These calculated values have been blurred a little, so none is exact

| crystal | space group | system | theory | remark | result |
|---|---|---|---|---|---|
| polar orthorhombic HfO2 | - | 1NN complex of N occupying one O site with the N_O substitutional defect | approximate HSE06 | - | defect-pair binding energy for N_O(+1) + N_O(+1) → N_O–N_O(+2) 2.42 eV |
| 3C-SiC | - | 1NN complex of the B-on-Si substitution with Al substituting for Si | approximate HSE06 | Al_Si(0) may not be converged | binding energy for E_F pinned at the valence band's top 0.19 eV |
| diamond cubic Si | Fd-3m | nearest-neighbour configuration of the Si interstitial and the Sb-on-Si substitution | approximate HSE06 | Sb_Si–Si_i(+1) is lower with its parts further apart | binding energy of the pair in charge state +1 0.02 eV |
| anatase TiO2 | - | F_O-N_O complex | approximate HSE06 | F_O–N_O(+8) may not be converged; the host may rearrange around N_O(+7); N_O(+7) may not be converged | binding energy (positive if they attract) (F_O(+1) + N_O(+7) → F_O–N_O(+8)) -1.21 eV |